## FeW3S4 (P-1), neutral v_{Fe}, Fe-rich
ML-r²SCAN results
E_form: 0.00 eV

## Tm3Ru2Al9 (Immm), neutral v_{Tm}, Tm-rich
ML-r²SCAN results
E_form: 3.64 eV

## SrPb3O4 (P-62c), neutral O vacancy, O-rich
ML-r²SCAN results
E_form: 3.50 eV

## rubidium orthovanadate (I-42m), neutral Va_{O}, O-rich
ML-r2SCAN+U results
E_form: 5.38 eV

## BeGa2Se4 (Pmn2_1), neutral v_{Ga}, Ga-rich
ML-r2SCAN+rVV10 results
E_form: 3.91 eV

## ScSnTe4 (Cmc2_1), neutral v_{Te}, Te-rich
ML-r2SCAN+D4 results
E_form: 0.40 eV

## Ba5Sr2Nb3O15 (I4), neutral v_{Nb}, Nb-rich
ML-r²SCAN results
E_form: 12.91 eV

## AuBe2GaTe4 (P2_1/m), neutral v_{Te}, Te-rich
ML-r2SCAN+rVV10 results
E_form: 1.66 eV

## NbMo3N (P4/nmm), neutral v_{N}, N-rich
ML-r²SCAN results
E_form: 2.55 eV

## Ni9Al6Sr10 (R-3m), neutral v_{Ni}, Ni-rich
ML-r²SCAN results
E_form: 0.50 eV

## iron monophosphide (Pnma), neutral v_{P}, P-rich
ML-r²SCAN results
E_form: 2.99 eV

## Zr8N5 (R-3m), neutral v_{N}, N-rich
ML-r²SCAN results
E_form: 3.69 eV

## ScVPt2 (I4/mmm), neutral Pt vacancy, Pt-rich
ML-r²SCAN results
E_form: 2.86 eV

## CdBF5 (P2_12_12_1), neutral v_{F}, F-rich
ML-r²SCAN results
E_form: 5.18 eV

## Sr3Cu8Zn3 (Immm), neutral Cu vacancy, Cu-rich
ML-r²SCAN results
E_form: 0.47 eV

## ZrAg3 (Pm-3m), neutral Zr vacancy, Zr-rich
ML-r²SCAN results
E_form: 1.13 eV

## TaHf7N8 (Fm-3m), neutral v_{N}, N-rich
ML-r²SCAN results
E_form: 2.05 eV

## Ca2AgSn2Pb2Au (P1), neutral v_{Ca}, Ca-rich
ML-r²SCAN results
E_form: 2.41 eV

## Sr2MnW2O9 (I4/mmm), neutral v_{O}, O-rich
ML-r²SCAN results
E_form: 4.79 eV

## C9H9BN6O3 (P63/m), neutral C vacancy, C-rich
ML-r2SCAN+rVV10 results
E_form: 0.54 eV

## ordered In0.125Ga0.875Sb (F-43m), neutral v_{Sb}, Sb-rich
ML-r2SCAN+rVV10 results
E_form: 2.77 eV

## RhNi9Al8 (P-3m1), neutral v_{Ni}, Ni-rich
ML-r²SCAN results
E_form: 0.62 eV

## NaAcS2 (I4_1/amd), neutral v_{S}, S-rich
ML-r2SCAN+rVV10 results
E_form: 5.15 eV

## NiTi2N2 (Immm), neutral v_{N}, N-rich
ML-r²SCAN results
E_form: 2.85 eV